These calculated values have been blurred a little, so none is exact

1. low quartz (SiO2), pair made of Ge substituting for Si and Na in an interstitial position: approximate HSE (remark: the host may rearrange around Ge_Si–Na_i(-1); the host may rearrange around Na_i(-1)) complex binding energy (positive means attraction) for (Ge_Si-Na_i)¹⁻ formed from Ge_Si⁰ + Na_i¹⁻ 2.94 eV
2. wurtzite GaN (P63mc), F on N's site next to Mn on Ga's site: approximate HSE complex binding energy (positive means attraction) for (F_N-Mn_Ga)²⁺ formed from F_N²⁺ + Mn_Ga⁰ 0.58 eV
3. HfSiO4 (I41/amd), B on Si's site next to F on O's site: approximate HSE complex binding energy (positive means attraction) for neutral defects 6.75 eV
4. monoclinic HfO2, pair made of Ba substituting for Hf and Li in an interstitial position: approximate HSE complex binding energy (positive means attraction) for (Ba_Hf-Li_i)¹⁻ formed from Ba_Hf²⁻ + Li_i¹⁺ 0.24 eV
5. zinc-blende GaSb (F-43m), Zn on Ga's site next to Zn on Ga's site: approximate HSE complex binding energy (positive means attraction) for (Zn_Ga-Zn_Ga)²⁻ formed from Zn_Ga¹⁻ + Zn_Ga¹⁻ -0.23 eV
6. monoclinic ZrO2 (P21/c), Ca on Zr's site next to Sc on Zr's site: approximate HSE (remark: the host may rearrange around Ca_Zr–Sc_Zr(0); the host may rearrange around Ca_Zr(0)) complex binding energy (positive means attraction) for (Ca_Zr-Sc_Zr)⁰ formed from Ca_Zr⁰ + Sc_Zr⁰ 0.93 eV
7. diamond cubic Si (Fd-3m), N on Si's site next to interstitial N: approximate HSE complex binding energy (positive means attraction) for neutral defects 2.37 eV
8. 2H-MoS2 (P63/mmc), pair made of Se substituting for S and a vacant Mo site: approximate HSE complex binding energy (positive means attraction) for (Se_S-Va_Mo)¹⁻ formed from Se_S⁰ + Va_Mo¹⁻ -0.13 eV
9. alpha-Al2O3, pair made of F substituting for O and Zn substituting for Al: approximate HSE complex binding energy (positive means attraction) for (F_O-Zn_Al)⁰ formed from F_O¹⁺ + Zn_Al¹⁻ 0.67 eV
10. wurtzite AlN (P63mc), S on N's site next to Y on Al's site: approximate HSE complex binding energy (positive means attraction) for Fermi energy at the valence band edge -0.67 eV
11. rhombohedral LaAlO3 (R-3c), Ca on La's site next to a vacancy of Al: approximate HSE (remark: the host may rearrange around Ca_La–v_Al(0)) complex binding energy (positive means attraction) for neutral defects 1.75 eV
12. h-BN, pair made of a vacant B site and a vacant N site: approximate HSE (remark: the host may rearrange around v_B–v_N(+1); v_B can rearrange into a lower defect) complex binding energy (positive means attraction) for (Va_B-Va_N)¹⁺ formed from Va_B⁰ + Va_N¹⁺ 3.61 eV
13. ZB GaAs, pair made of Zn substituting for Ga and a vacant Ga site: approximate HSE (remark: Zn_Ga–v_Ga(0) can rearrange into a lower defect; the host may rearrange around Zn_Ga–v_Ga(0); Zn_Ga–v_Ga can rearrange into a lower defect; v_Ga can rearrange into a lower defect) complex binding energy (positive means attraction) for (Zn_Ga-Va_Ga)⁰ formed from Zn_Ga¹⁻ + Va_Ga⁰ + h⁺ 0.31 eV
14. Ge-I, pair made of N on a lattice site and a vacancy: approximate HSE complex binding energy (positive means attraction) for neutral defects 2.2 eV
15. beta-Ga2O3 (C2/m), In on Ga's site next to interstitial Li: approximate HSE complex binding energy (positive means attraction) for neutral defects 0.66 eV